Machine-learning estimates, not calculations

formula; method; separation work [J/m²]
film of Ba2HfS4(001) on BaO(100); ML-estimated r2SCAN+rVV10; 0.5
film of LaSb(100) on Ir(111); ML-estimated r2SCAN+rVV10; 2.8